Rb2Cd6Hg5Se11 [P21/c] by ML-r2SCAN+rVV10 -> estimated electronic band gap 1.10 eV
monoclinic Nb3WC4Se3 [P2_1/m] by ML-r2SCAN+rVV10 -> estimated electronic band gap 0.00 eV
monoclinic Ge4Si5O18 [C2] by ML-r²SCAN -> estimated electronic band gap 5.16 eV
tetragonal CrRu12Ni3 [P4/mmm] by ML-r²SCAN -> estimated electronic band gap 0.00 eV
tetragonal Sr2Au4Sn3Sb [P-4m2] by ML-r²SCAN -> estimated electronic band gap 0.00 eV
monoclinic CsRbSiTeSeS [C2/m] by ML-r2SCAN+rVV10 -> estimated electronic band gap 2.38 eV
Ba3LiCaMg3B32C8 [P1] by ML-r²SCAN -> estimated electronic band gap 0.00 eV
monoclinic MgSc3Al6Zn6 [P2_1] by ML-r²SCAN -> estimated electronic band gap 0.00 eV
Ba2Ho2Te3S8 [P21/m] by ML-r2SCAN+rVV10 (remark: 4f levels left out) -> estimated electronic band gap 0.41 eV
hexagonal MgPd6In [P-6m2] by ML-r²SCAN -> estimated electronic band gap 0.00 eV
trigonal TaBe2C2 [P-3m1] by ML-r²SCAN -> estimated electronic band gap 0.00 eV
tetragonal Os4ZnAl6Si [P4mm] by ML-r²SCAN -> estimated electronic band gap 0.37 eV